Estimates for ideal, clean interfaces

- TaN(100) (Fm-3m) covered by CaTi2O4(021) (Cmcm): surrogate r²SCAN+rVV10 separation work 2.9 J/m2
- Ti3AlC(100) (Pm-3m) covered by Co2FeAl(111) (Fm-3m): surrogate r²SCAN+rVV10 separation work 4 J/m2
- Ca2SiO4(100) (Pnma) covered by YCu5(10-10) (P6/mmm): surrogate r²SCAN+rVV10 (remark: this method failed a lab check: work of separation) separation work 1.3 J/m2
- SnF4(001) (I4/mmm) covered by CuAu(001) (P4/mmm): surrogate r²SCAN+rVV10 (remark: this method failed a lab check: work of separation) separation work 0.7 J/m2
- BaB2Se6(001) (Cmce) covered by Rh(100) (Fm-3m): surrogate r²SCAN+rVV10 (remark: this method failed a lab check: work of separation) separation work 2 J/m2
- La2O2Se(0001) (P-3m1) covered by Co2Si(101) (Pnma): surrogate r²SCAN+rVV10 (remark: this method failed a lab check: work of separation) separation work 1.7 J/m2
- LaAlO3(110) (Pm-3m) covered by RbCl(110) (Fm-3m): surrogate r²SCAN+rVV10 separation work 0.5 J/m2
- ScVO4(101) (I41/amd) covered by CuAu3(100) (Pm-3m): surrogate r²SCAN+rVV10 (remark: this method failed a lab check: work of separation) separation work 0.9 J/m2
- PtIn2(111) (Fm-3m) covered by RhSi(111) (P213): surrogate r²SCAN+rVV10 separation work 2.3 J/m2
- Ge4As2Te7(0001) (R-3m) covered by MnPt(110) (P4/mmm): surrogate r²SCAN+rVV10 (remark: this method failed a lab check: work of separation) separation work 1.4 J/m2
- BaMoO4(101) (I41/a) covered by AcH2(111) (Fm-3m): surrogate r²SCAN+rVV10 (remark: this method failed a lab check: work of separation) separation work 0.7 J/m2
- P63/mmc Ru(10-11) on Pm-3m TbMg(111): surrogate r²SCAN+rVV10 separation work 3.7 J/m2
- InAs(110) (F-43m) covered by YAlO3(100) (Pnma): surrogate r²SCAN+rVV10 separation work 0.6 J/m2
- YVO4(100) (I41/amd) covered by PbF2(111) (Fm-3m): surrogate r²SCAN+rVV10 separation work 0.9 J/m2
- InVO4(010) (Cmcm) covered by Pd(100) (Fm-3m): surrogate r²SCAN+rVV10 (remark: this method failed a lab check: work of separation) separation work 1.4 J/m2
- CaI2(0001) (P-3m1) covered by Ru(10-10) (P63/mmc): surrogate r²SCAN+rVV10 (remark: this method failed a lab check: work of separation) separation work 0.5 J/m2
- CdP2(100) (Pna21) covered by PbTiO3(110) (Pm-3m): surrogate r²SCAN+rVV10 separation work 0.9 J/m2
- P21/m ZrS3(001) on P6322 BaAl2O4(0001): surrogate r²SCAN+rVV10 separation work 0.4 J/m2
- TiSi2(021) (Cmcm) covered by Co(10-11) (P63/mmc): surrogate r²SCAN+rVV10 separation work 3.6 J/m2
- Y(0001) on a ζ-Fe2N-type W2C(101) substrate: surrogate r²SCAN+rVV10 (remark: this method has passed no lab check, and failed one on pairs that react) ideal work of separation (W_sep) 3.8 J/m2
- As2Se3(010) (P21/c) covered by TiS3(001) (P21/m): surrogate r²SCAN+rVV10 separation work 0.3 J/m2
- Pm-3m ZrRh3(111) on P-3m1 SnS2(0001): surrogate r²SCAN+rVV10 (remark: this method failed a lab check: work of separation) separation work 2.2 J/m2
- Cd2GeAs4(001) (Pnma) covered by HfO2(001) (P42/nmc): surrogate r²SCAN+rVV10 separation work 0.7 J/m2
- MoP(0001) (P-6m2) covered by NiS(11-20) (R3m): surrogate r²SCAN+rVV10 separation work 3.8 J/m2
- PtSe2(0001) (P-3m1) covered by MnPt(110) (P4/mmm): surrogate r²SCAN+rVV10 separation work 1.4 J/m2
- HoTl(110) (Pm-3m) covered by TaP(001) (I41md): surrogate r²SCAN+rVV10 separation work 3.4 J/m2
- Al(100) (Fm-3m) covered by NbO(100) (Pm-3m): surrogate r²SCAN+rVV10 separation work 3 J/m2
- RbHoSe2(10-14) (R-3m) covered by Pt(110) (Fm-3m): surrogate r²SCAN+rVV10 (remark: this method failed a lab check: work of separation) separation work 1.7 J/m2
- Gd2Ti2O7(100) (Fd-3m) covered by Ag(100) (Fm-3m): surrogate r²SCAN+rVV10 (remark: this method failed a lab check: work of separation) separation work 0.5 J/m2
- Pnma SrCO3(101) on Pm-3m CsHgF3(100): surrogate r²SCAN+rVV10 separation work 0.7 J/m2
- LaOF(101) (P4/nmm) covered by SmRh(100) (Pm-3m): surrogate r²SCAN+rVV10 (remark: this method failed a lab check: work of separation) separation work 1.4 J/m2
- Ba(110) on a wolframite-type ZnWO4(010) substrate: surrogate r²SCAN+rVV10 (remark: this method failed a lab check: a work of adhesion's change between two substrates) ideal work of separation (W_sep) 1.5 J/m2